Ag2 Cu6 Sc1 [C2/m]
functional: ML-r²SCAN
volume-normalized absorption cross section of a small nanosphere in water (700–1350 nm): 4.66 μm²/μm³

La2OTe2 [P21/c], at 300 K
functional: ML-r²SCAN
100 × κC/(κP + κC): 8.2